Estimated by a model fitted to DFT

compound & theory & remark & work of separation [J/m^2] \\
\hline
Si-terminated RuSi(111) with a Pb(001) overlayer & ML-predicted r2SCAN+rVV10 & this method has passed no lab check, and failed one on pairs that react & 1.36 \\